Surrogate-model predictions

When a Cd-on-Ga substitution paired with a N interstitial defect in CuAu-I ordered GaInAs2 (ordered alloy phase) is calculated with ML-predicted HSE06, the E_b (p-type limit, E_F = E_v, isolated defects minus complex) is 0.52 eV.